Estimated by a model fitted to DFT

Task: estimate the estimated r²SCAN+rVV10 result for bcc Cr (110)/tetragonal W$_2$B (211).
Answer: work of separation (WoS) 4.83 J m⁻²

Task: estimate the estimated r²SCAN+rVV10 result for CuAu-I-type MnPt (101)/zircon-type NbBO$_4$ (110) (remark: this method failed a lab check: work of separation).
Answer: work of separation (WoS) 1.68 J m⁻²

Task: estimate the estimated r²SCAN+rVV10 result for Cmcm HfGe2(021) on Pm-3m TiRu(111).
Answer: work of separation (WoS) 4.32 J m⁻²

Q: What does estimated r²SCAN+rVV10 give for tetragonal Zr$_2$Si (001)/hexagonal LiO (10-12) (remark: this method failed a lab check: work of separation)?
A: The work of separation (WoS) is 8.34 J m⁻².

Task: estimate the estimated r²SCAN+rVV10 result for Cu3Au-type HfIr$_3$ (110)/rhombohedral B$_{13}$C$_2$ (0001).
Answer: work of separation (WoS) 4.71 J m⁻²

Q: What does estimated r²SCAN+rVV10 give for cubic TaN (100)/tetragonal TeO$_2$ (101) (remark: this method failed a lab check: work of separation)?
A: The work of separation (WoS) is 2.24 J m⁻².

Q: What does estimated r²SCAN+rVV10 give for Pm-3m ZrRu(100) on Fm-3m ThGe(100)?
A: The work of separation (WoS) is 3.77 J m⁻².

Q: What does estimated r²SCAN+rVV10 give for α-W (110)/hexagonal LiPd (10-10)?
A: The work of separation (WoS) is 4 J m⁻².